Estimates, from a fitted model

For each compound: ML-estimated shear modulus [GPa]; ML-estimated heat of formation [eV/at.]; ML-estimated incompressibility [gigapascals]
Mn0.9Sn0.75Sb0.1Fe2.25 = 58 -0.06 109
CsLi6TaO6 = 49.3 -2.43 79
NbTiFe = 65 -0.20 179
VNi = 83 -0.13 187
F6IrMg = 22.7 -2.44 22.6
SbN (R3m) = 41.0 0.19 60
Ti2B2Ru (Cmmm) = 167 -0.90 234
Mg0.08Al2Zn0.7252Fe0.18Ni0.0148O4 = 102 -3.06 212